{"formula": "PbI2 monolayer/Nb2CS2 interface", "xc": "ML-r2SCAN+rVV10", "unrelaxed work of adhesion [J/m²]": 0.2}
{"formula": "WSi2N4 monolayer/NbC(100) interface", "xc": "ML-r2SCAN+rVV10", "unrelaxed work of adhesion [J/m²]": 0.4}
{"formula": "arsenene monolayer/Ti(0001) interface", "xc": "ML-r2SCAN+rVV10", "unrelaxed work of adhesion [J/m²]": 4.2}
{"formula": "SnS2 monolayer/Ni(111) interface", "xc": "ML-r2SCAN+rVV10", "unrelaxed work of adhesion [J/m²]": 2.8}